To the reader: each result here is what a machine-learned model estimates the named functional would give, not a calculation or measurement. Some random noise has been added.

Estimated relaxed interfacial work of separation for Au(001) bonded to Li2O(110) (antifluorite structure) with 4.5 atoms/nm² of Cl in between (remark: this method failed a lab check: a work of adhesion's change between two substrates) (ML-estimated r2SCAN+rVV10): 0.7 J/m².
The ML-estimated r2SCAN result for the segregation energy (final minus initial energy as the dopant leaves the semiconductor interior for the best interface site) of one Zn atom in an interstitial position at the SiGe(110) face beneath a layer of Rh2P (remark: an idealized interface) is -2.54 eV.
For the Pd(001)/baddeleyite-type HfO2(-111) interface after the addition of 2.3 atoms/nm² of Si (remark: not checked against measurements), ML-estimated r2SCAN gives the relaxed film-substrate work of separation as 0.6 J/m2.
We consider the Li_i defect at the interface of RhO2 on SiGe(001) (remark: an idealized interface), for which the ML-estimated r2SCAN minimum segregation energy (interface minus semiconductor interior, at the most favourable site) is about -1.7 eV.
If you need the binding energy (cost of moving the two defects far apart, all species neutral) for an extra Sc atom between lattice sites paired with an extra Hf atom between lattice sites at nearest-neighbour distance in SiO2, ML-estimated HSE06 gives 0.99 eV.
What does ML-estimated r2SCAN give for the separation energy per unit area (after relaxation, impurity kept on the side that minimizes the energy) of Ru(0001) deposited over 9.5e14 atoms/cm² of O on GeO2(0001) (quartz structure) (remark: not checked against measurements)? about 0.0 J/m².
The ML-estimated HSE06 result for the neutral binding energy (referenced to the two isolated neutral defects, positive if pairing is favoured) of an extra Al atom between lattice sites next to an extra Ni atom between lattice sites in fluorite CaF2 is 0.2 eV.
ML-estimated HSE06 predicts the total binding energy (energy released on assembling the neutral cluster from isolated neutral defects) for the vacancy-centred PTe3V cluster in germanium to be about 8.3 eV.
ML-estimated r2SCAN+rVV10 | Sb(0001) in contact with X1 oxyorthosilicate-type La2SiO5(100) across an interface containing 4.8e14 Si atoms per square centimetre (remark: this method failed a lab check: a work of adhesion's change between two substrates) | relaxed work of separation | 0.6 J/m²
ML-estimated r2SCAN+rVV10 relaxed separation energy per unit area for the Mo(110)-on-TaN-ended Ta2N(10-11) (ε-Fe2N structure) interface carrying N at 0.40 monolayer coverage (remark: this method has passed no lab check, and failed one on pairs that react): 3.3 J/m².
The ML-estimated HSE06 prediction for the pair stabilization energy (energy saved by combining two neutral defects into a neutral complex) of a defect pair in HfO2 (P21/c) with one Ti atom in an interstitial position next to Mo substituting for Hf is 5.12 eV.
Using ML-estimated HSE06, we find that the association energy (energy released on pairing, with all species neutral) for Mo on the Si sublattice next to an empty Si lattice site in silicon is 2.62 eV.
The predicted interstitial trapping energy (energy before capture minus energy after, neutral charge states throughout) for a vacancy with four Al on neighbouring lattice sites in germanium with an interstitial Cu atom attached, using ML-estimated HSE06, is 1.91 eV.
Entry for an extra Pt atom between lattice sites adjacent to the C interstitial in α-Al2O3: ML-estimated HSE06 binding energy (neutral pair relative to its separate neutral parts, positive if bound) = 5.6 eV.
Next is a pair of adjacent defects in Cu2O (Pn-3m) comprising the Pd-on-Cu substitution and an extra Au atom between lattice sites, where ML-estimated HSE06 puts the pair binding energy (energy of the isolated neutral defects minus that of the neutral pair) at 1.1 eV.
